Surrogate-model predictions

{"compound": "Pm3̄m HoMg(100) grown on Fm3̄m Ag(111)", "method": "ML-predicted r²SCAN+rVV10", "work of separation per unit area [J/m²]": 2.2}
{"compound": "P-62m Pd2Ge(10-10) on Fm-3m CdO(100)", "method": "ML-predicted r²SCAN+rVV10", "remark": "this method failed a lab check: work of separation", "work of separation per unit area [J/m²]": 1.8}
{"compound": "Fm3̄m Ag(100) grown on Pbcn V₂C(010)", "method": "ML-predicted r²SCAN+rVV10", "work of separation per unit area [J/m²]": 2.5}